Estimates for ideal, clean interfaces

film of LiRhO2(10-14) on Ba3In2O6(001) | estimated r2SCAN+rVV10 | work of separation (WoS): 1.2 J m-2
Pnma SrH2(100) on R-3m NaHoS2(10-11) | estimated r2SCAN+rVV10 | work of separation (WoS): 0.7 J m-2